{"compound": "LaZnCu₄", "space_group": "No. 191", "method": "ML-DFT (r2SCAN)", "absorption of a small sphere in water (400 to 700 nm) [μm²/μm³]": 23.7}
{"compound": "LaSrPd2In4", "space_group": "Amm2", "method": "ML-DFT (r2SCAN)", "absorption of a small sphere in water (400 to 700 nm) [μm²/μm³]": 17.0}
{"compound": "Ca3PdZn8", "space_group": "R-3m", "method": "ML-DFT (r2SCAN)", "absorption of a small sphere in water (400 to 700 nm) [μm²/μm³]": 22.1}
{"compound": "Sc3Hf2Co2", "space_group": "C2/m", "method": "ML-DFT (r2SCAN)", "absorption of a small sphere in water (400 to 700 nm) [μm²/μm³]": 13.8}
{"compound": "CrAuZn₂", "space_group": "No. 225", "method": "ML-DFT (r2SCAN)", "absorption of a small sphere in water (400 to 700 nm) [μm²/μm³]": 20.1}
{"compound": "Ta₄Au₃", "space_group": "No. 191", "method": "ML-DFT (r2SCAN)", "absorption of a small sphere in water (400 to 700 nm) [μm²/μm³]": 12.6}
{"compound": "Sc₂Co₂GaAl₃", "space_group": "No. 8", "method": "ML-DFT (r2SCAN)", "absorption of a small sphere in water (400 to 700 nm) [μm²/μm³]": 15.7}
{"compound": "Hf4CrZn3", "space_group": "Cm", "method": "ML-DFT (r2SCAN)", "absorption of a small sphere in water (400 to 700 nm) [μm²/μm³]": 14.5}
{"compound": "Mg6I5Ni", "space_group": "Immm", "method": "ML-DFT (r2SCAN)", "absorption of a small sphere in water (400 to 700 nm) [μm²/μm³]": 8.13}
{"compound": "CaLaNiAu", "space_group": "No. 38", "method": "ML-DFT (r2SCAN)", "absorption of a small sphere in water (400 to 700 nm) [μm²/μm³]": 22.6}
{"compound": "PdCuPt", "space_group": "No. 156", "method": "ML-DFT (r2SCAN)", "absorption of a small sphere in water (400 to 700 nm) [μm²/μm³]": 16.2}
{"compound": "PdZr₂Ag", "space_group": "No. 123", "method": "ML-DFT (r2SCAN)", "absorption of a small sphere in water (400 to 700 nm) [μm²/μm³]": 25.7}
{"compound": "NiCo₃Ga₈", "space_group": "No. 10", "method": "ML-DFT (r2SCAN)", "absorption of a small sphere in water (400 to 700 nm) [μm²/μm³]": 12.8}
{"compound": "Sr2NiMg", "space_group": "R3m", "method": "ML-r2SCAN+rVV10", "absorption of a small sphere in water (400 to 700 nm) [μm²/μm³]": 37.1}
{"compound": "Ta₄CuSi", "space_group": "No. 124", "method": "ML-DFT (r2SCAN)", "absorption of a small sphere in water (400 to 700 nm) [μm²/μm³]": 11.9}
{"compound": "MnMg₂Ir", "space_group": "No. 87", "method": "ML-DFT (r2SCAN)", "absorption of a small sphere in water (400 to 700 nm) [μm²/μm³]": 13.3}
{"compound": "HgPd₄In₂", "space_group": "No. 140", "method": "ML-DFT (r2SCAN)", "absorption of a small sphere in water (400 to 700 nm) [μm²/μm³]": 26.2}
{"compound": "Y₃Mg₁₆AgPd₄", "space_group": "No. 65", "method": "ML-DFT (r2SCAN)", "absorption of a small sphere in water (400 to 700 nm) [μm²/μm³]": 22.1}
{"compound": "Zr₂CuAu₆In", "space_group": "No. 12", "method": "ML-DFT (r2SCAN)", "absorption of a small sphere in water (400 to 700 nm) [μm²/μm³]": 14.9}
{"compound": "Cs2HgInBr6", "space_group": "Fm-3m", "method": "ML-r2SCAN+rVV10", "absorption of a small sphere in water (400 to 700 nm) [μm²/μm³]": 3.82}
{"compound": "LaCuAlSn₂", "space_group": "No. 119", "method": "ML-DFT (r2SCAN)", "absorption of a small sphere in water (400 to 700 nm) [μm²/μm³]": 12.9}
{"compound": "InZr₂", "space_group": "No. 139", "method": "ML-DFT (r2SCAN)", "absorption of a small sphere in water (400 to 700 nm) [μm²/μm³]": 13.5}
{"compound": "Sc3Sb4", "space_group": "Cmcm", "method": "ML-DFT (r2SCAN)", "absorption of a small sphere in water (400 to 700 nm) [μm²/μm³]": 12.0}
{"compound": "LaHo₁₀Tl₂Te₁₂Pd₃", "space_group": "No. 81", "method": "ML-DFT (r2SCAN)", "absorption of a small sphere in water (400 to 700 nm) [μm²/μm³]": 8.46}
{"compound": "Hf10ZrGaSb4", "space_group": "I422", "method": "ML-DFT (r2SCAN)", "absorption of a small sphere in water (400 to 700 nm) [μm²/μm³]": 15.6}
{"compound": "Y₄Mn₆Co₃IrRu₂", "space_group": "No. 174", "method": "ML-DFT (r2SCAN)", "absorption of a small sphere in water (400 to 700 nm) [μm²/μm³]": 13.1}
{"compound": "Bi₄As₂O", "space_group": "No. 139", "method": "ML-DFT (r2SCAN)", "absorption of a small sphere in water (400 to 700 nm) [μm²/μm³]": 10.9}
{"compound": "CoIr2Pt4", "space_group": "C2/m", "method": "ML-DFT (r2SCAN)", "absorption of a small sphere in water (400 to 700 nm) [μm²/μm³]": 9.1}
{"compound": "Ba₂Hf₂Ni₄GeP₄", "space_group": "No. 11", "method": "ML-DFT (r2SCAN)", "absorption of a small sphere in water (400 to 700 nm) [μm²/μm³]": 17.4}
{"compound": "TiReB₄", "space_group": "No. 71", "method": "ML-DFT (r2SCAN)", "absorption of a small sphere in water (400 to 700 nm) [μm²/μm³]": 16.3}
{"compound": "YRuMgSi₂", "space_group": "No. 119", "method": "ML-DFT (r2SCAN)", "absorption of a small sphere in water (400 to 700 nm) [μm²/μm³]": 16.3}
{"compound": "Cu₆GaO₈", "space_group": "No. 225", "method": "ML-DFT (r2SCAN)", "absorption of a small sphere in water (400 to 700 nm) [μm²/μm³]": 13.2}